These calculated values have been blurred a little, so none is exact

approximate HSE06 run on monoclinic HfO2, F replacing an O atom paired with a V_Hf vacancy (remark: v_Hf(-4) may not be converged) finished: binding energy with the Fermi level at mid-gap = 2.23 eV
approximate HSE06 run on monoclinic ZrO2, complex of C at a site normally held by O and N at a site normally held by O at nearest-neighbour separation (remark: a level of C_O–N_O may be missing) finished: binding energy (positive if they attract) (C_O(+3) + N_O(-1) → C_O–N_O(+2)) = 2.26 eV
approximate HSE06 run on α-Al2O3, complex of Y replacing an Al atom and a vacancy on the Al site (remark: Y_Al–v_Al can rearrange into a lower defect; v_Al can rearrange into a lower defect) finished: pair binding energy for a Fermi level at mid-gap = 0.51 eV
approximate HSE06 run on α-quartz SiO2 [P3221], C on Si's site next to Sn on Si's site finished: binding energy at E_F = the valence band's top = 0.27 eV
approximate HSE06 run on zinc-blende GaAs [F-43m], nearest-neighbor pair of an O atom occupying an As site and an In_Ga substitution finished: equilibrium binding energy at the valence band's top = 0.5 eV
approximate HSE06 run on wurtzite GaN, Fe_Ga-N_i complex finished: binding energy with the Fermi level at the conduction band's bottom = 0.58 eV
approximate HSE06 run on silicon, silicon vacancy beside a gallium atom occupying a silicon site finished: binding energy (positive if they attract) (between neutral defects) = 1.66 eV
approximate HSE06 run on 4H-SiC [P63mc], nearest-neighbor pair of Ga at a Si site and Be on the Si site finished: binding energy in the neutral charge state = 0.5 eV